crystal	functional	interface dipole [eV]
rubidium chloride (100) on top of lead chlorofluoride (001), coincidence cell 2	ML-r²SCAN+rVV10	-0.61